Values estimated by a neural network for materials that may not exist

ZnGa2Te3S (P1) by ML-r2SCAN+rVV10 => zero-point energy (ZPE) 28.0 meV/atom
CsLiBr$_3$Cl$_3$ (No. 148) by ML-r2SCAN+rVV10 => zero-point energy (ZPE) 24.4 meV/atom
RaV$_{10}$Se$_{15}$ (No. 64) by ML-r2SCAN+U => zero-point energy (ZPE) 31.3 meV/atom
Lu2MnSnP2O2 (Cm) by ML-r2SCAN => zero-point energy (ZPE) 43.6 meV/atom
RaSr2EuP4O14 (No. 71) by ML-r2SCAN => zero-point energy (ZPE) 84 meV/atom
K4OCl2 (I4/mmm) by ML-r2SCAN+rVV10 => zero-point energy (ZPE) 24.8 meV/atom
Sb$_2$OS$_2$ (antimony oxysulfide) (No. 1) by ML-r2SCAN+rVV10 => zero-point energy (ZPE) 40.4 meV/atom
MgHgS2 (P-4m2) by ML-r2SCAN => zero-point energy (ZPE) 36.5 meV/atom
Y2GeO5 (Pnma) by ML-r2SCAN => zero-point energy (ZPE) 67.4 meV/atom
NpBr$_3$ (neptunium tribromide) (No. 63) by ML-r2SCAN+rVV10 => zero-point energy (ZPE) 19.7 meV/atom
SrMnSb$_7$O$_{20}$ (No. 10) by ML-r2SCAN => zero-point energy (ZPE) 72.5 meV/atom
KNaTl$_2$Sn$_2$Br$_{12}$ (No. 163) by ML-r2SCAN+rVV10 => zero-point energy (ZPE) 18.0 meV/atom
AuPb$_4$ (No. 68) by ML-r2SCAN => zero-point energy (ZPE) 12.1 meV/atom
CuMgV$_2$O$_7$ (No. 9) by ML-r2SCAN+U => zero-point energy (ZPE) 74.3 meV/atom
TiV$_5$O$_8$ (No. 9) by ML-r2SCAN+U => zero-point energy (ZPE) 68.8 meV/atom
AuCd$_2$AlTe$_4$ (No. 121) by ML-r2SCAN+rVV10 => zero-point energy (ZPE) 22.5 meV/atom
Ba$_3$Mg$_6$Bi$_6$O (No. 160) by ML-r2SCAN+rVV10 => zero-point energy (ZPE) 26.0 meV/atom
K$_2$LiRhH$_6$ (No. 225) by ML-r2SCAN => zero-point energy (ZPE) 132 meV/atom
C$_6$H$_4$N$_{10}$S$_2$Mg (No. 15) by ML-r2SCAN+rVV10 => zero-point energy (ZPE) 156 meV/atom
Y$_4$Cu$_5$Ni$_2$Au (No. 221) by ML-r2SCAN => zero-point energy (ZPE) 24.3 meV/atom
HgCa3O4 (Pmn21) by ML-r2SCAN => zero-point energy (ZPE) 51.6 meV/atom
RbLiTiF$_6$ (No. 149) by ML-r2SCAN => zero-point energy (ZPE) 51.2 meV/atom
Cu$_3$Cd (No. 63) by ML-r2SCAN => zero-point energy (ZPE) 25.6 meV/atom
Bi2TiO5 (C2/c) by ML-r2SCAN => zero-point energy (ZPE) 55.4 meV/atom
Ba$_2$HfMoS$_6$ (No. 2) by ML-r2SCAN+U => zero-point energy (ZPE) 32.4 meV/atom
poitevinite (CuSO$_4$·H$_2$O) by ML-r2SCAN+U => zero-point energy (ZPE) 139 meV/atom
Sr2Fe4Si3NiTe6O8 (Cmc21) by ML-r2SCAN+U => zero-point energy (ZPE) 53.1 meV/atom
ScTaO$_3$S (No. 12) by ML-r2SCAN => zero-point energy (ZPE) 63.4 meV/atom
Ca$_2$PtNiSi$_6$ (No. 14) by ML-r2SCAN => zero-point energy (ZPE) 44.0 meV/atom
La2InSbPt5Au2 (Fm-3m) by ML-r2SCAN => zero-point energy (ZPE) 16.9 meV/atom
InS$_3$ (No. 65) by ML-r2SCAN+rVV10 => zero-point energy (ZPE) 38.8 meV/atom
BiAuSc$_2$O$_6$ (No. 74) by ML-r2SCAN => zero-point energy (ZPE) 60.3 meV/atom